Surrogate-model predictions

[ML-r2SCAN+rVV10] Pm-3m VIr3 (111) with a P6/mmm ZrB2 (0001) overlayer: work of interfacial separation = 6.2 J/m^2
[ML-r2SCAN+rVV10] I4/mcm Ta2B (211) with a Fm-3m ScS (100) overlayer: work of interfacial separation = 2.2 J/m^2
[ML-r2SCAN+rVV10] Fm-3m ScN (100) with a Cmcm LaRh (010) overlayer (remark: this method failed a lab check: work of separation): work of interfacial separation = 1 J/m^2
[ML-r2SCAN+rVV10] Pm-3m Sr3SnO(110) on I4/mmm Ba2HfS4(110) (remark: this method failed a lab check: work of separation): work of interfacial separation = 0.9 J/m^2
[ML-r2SCAN+rVV10] P-421m BaS3 (001) with a Fm-3m KBr (100) overlayer: work of interfacial separation = 0.2 J/m^2
[ML-r2SCAN+rVV10] R-3c Zr3O(10-11) on P63/mmc Mo2GaC(0001): work of interfacial separation = 3.7 J/m^2
[ML-r2SCAN+rVV10] Ti (0001)/SrVO3 (110) (cubic perovskite structure) (remark: this method has passed no lab check, and failed one on pairs that react): work of separation (WoS) = 3.4 J/m^2
[ML-r2SCAN+rVV10] Pnma SrZrO3 (010) with an I-4 Cu2ZnGeTe4 (001) overlayer: work of interfacial separation = 1.1 J/m^2